an ML model of a dielectric-dependent hybrid+SOC gives the β-Al0.75Ga1.25O3/β-AlIn0.5Ga0.5O3 heterojunction grown on β-Al0.75In0.5Ga0.75O3(−201) (remark: this method failed a lab check) a CBO (β-AlIn0.5Ga0.5O3 relative to β-Al0.75Ga1.25O3) of -0.12 eV.